Surrogate-model predictions for possibly hypothetical materials:

[ML-r²SCAN] triclinic BaMgLaSbO6 (P-1, #2): energy of the next conduction band above the lowest one = 0.47 eV